Estimates, from a fitted model

# ML-estimated thermal conductivity [W/(m K)]; ML-estimated melting temperature T_m [K]; ML-estimated atomic volume [Å³]; ML-estimated formation enthalpy [eV/atom]; ML-estimated highest zone-center phonon frequency [THz]
PtPd2Si2 [I4/mmm] 22.9, 1400, 14.41, -0.65, 12.8
BeAl₁.₉₈Cr₀.₀₂O₄ 28.6, 2200, 8.17, -3.42, 26.9
YbAs₄HO₁₂ 4.21, 1200, 12.60, -1.81, 42.3
YbP₂BiS₈ 1.18, 1100, 23.9, -0.70, 17.4
Ca₂.₉₅₈Mn₀.₀₀₃Fe₀.₀₉₉Yb₁.₉₄Ge₀.₃Si₂.₇O₁₂ [Ia3̄d] 4.11, 2100, 12.23, -3.46, 28.7
Pd₀.₉₄Ta₀.₀₆ 39.3, 1700, 14.82, -0.11, 6.63
SnAl₂Te₄ 0.88, 1000, 31.5, -0.52, 10.2
As₆Se₇ 1.29, 590, 26.8, -0.13, 8.29
Zr₁.₁₂Ir₀.₉₈Sb₀.₈₉₁Ge₀.₀₀₉ 8.5, 2100, 20.3, -1.02, 6.46
Re₃Sb₇ 5.6, 1500, 21.9, 0.02, 6.87
Yb₂Zn₃Sn₃As₈ 1.93, 1100, 24.4, -0.47, 7.50
Zr₀.₄Ti₀.₆CoSb 13.0, 1700, 17.64, -0.70, 8.17
Ag₉SbTe₆ 0.207, 930, 25.1, -0.14, 5.36
SrSn₂Ga₃AlP₆ 2.29, 1300, 22.5, -0.53, 12.9
Sm₂Hf₆Zr₄O₂₃ 1.85, 2500, 12.40, -3.83, 24.2
Zr1.0304Cu0.0896Ir0.98Sb0.9 4.90, 2000, 19.78, -0.92, 7.02
SiC2N4 11.9, 900, 17.25, -0.17, 69.8
Ge₀.₉₅Si₀.₀₅O₂ 12.2, 1300, 12.64, -2.00, 29.5
Na₂MgGeO₄ 4.36, 1600, 13.36, -2.35, 23.5
Pt₃S₄ 18.9, 1400, 17.94, -0.37, 11.2
Li3SmC3O9 1.81, 1000, 10.59, -2.27, 45.7
Sc₀.₂Sm₁.₈Si₂O₇ 1.95, 1900, 12.83, -3.56, 31.0
Cs₄SnCl₆ 0.333, 780, 37.5, -1.95, 5.89
Cd₀.₀₁Zn₀.₉₉Te 9.4, 1500, 28.2, -0.60, 5.54